Surrogate-model predictions (not first-principles results)

| crystal | symmetry | system | functional | remark | result |
|---|---|---|---|---|---|
| cubic BiNiSe | P2₁3 | (110) surface plane | ML-RPBE | - | adsorption energy of OH by RPBE 0.37 eV |
| ZrPt₃/diamond (001) interface | - | - | ML-r2SCAN with HSE06 band edges | this method failed a lab check | electron barrier 4.37 eV |
| orthorhombic Sc₄Ta₃Ir₉Rh₄ | Ima2 | neutral V_Sc, Sc-rich conditions | ML-r²SCAN | - | defect formation energy 4.42 eV |
| cubic Sm₈Y₄NiSb₆O₂₀ | Im3̄m | - | ML-r²SCAN | without LO-TO splitting | top optical phonon 670 cm-1 |
| ScGa₂/Ga₂AsP (110) interface | - | - | ML-r²SCAN | - | interface energy 0.52 J/m² |
| melt-quenched amorphous Te-Se-Ge-Si (21 at.% Se, 18 at.% Ge and 15 at.% Si, balance Te) | - | - | ML-r2SCAN+D3 | a learned potential made the glass | estimated gap without tail states 1.21 eV |
| monoclinic Gd₂ScRhO₆ | P2₁/c | - | ML-HSE06 | - | estimated band gap 3.73 eV |
| YHfSn | I4mm | - | ML-r²SCAN | - | plasma frequency 2.98 eV |
| SiO₂/HfO₂ (amorphous, oxide dipole layer with La/Ra = 50/50) | - | - | ML-r²SCAN | a learned potential made the glass; this method failed a lab check; the HfO2 is largely crystalline | threshold shift -0.917 V |
| Sr3MnH6 | P4/mbm | - | ML-r²SCAN | - | energy of formation -0.44 eV/atom |
| orthorhombic Ho₅In₂Pb₂ | Cmce | - | ML-r2SCAN, quasi-harmonic to first order | - | mean linear thermal expansion at 300 K by r2SCAN 12.5 10⁻⁶/K |
| Li3Pb2Cl7 | Cmc21 | - | ML-r²SCAN | - | electronic permittivity by r2SCAN 3.58 |
| TaCoTe₃ homobilayer | - | - | ML-r2SCAN+rVV10 | this method failed a lab check | work of separation 0.339 J/m² |
| trigonal CdAs₂O₆ (101̄2) deposited on rhombohedral SrCN₂ (011̄2) | - | - | ML-r2SCAN+rVV10 | this method failed a lab check | work of separation 1.08 J/m² |
| CoSn on amorphous HfO2 with 4.5 O/nm² between them | - | - | ML-r²SCAN | a learned potential made the glass; this method failed a lab check | effective work function 4.76 eV |
| La₃Cr gate electrode on HfO₂, with 7 interfacial O atoms per nm² | - | - | ML-r²SCAN | a learned potential made the glass; this method failed a lab check | effective work function 3.32 eV |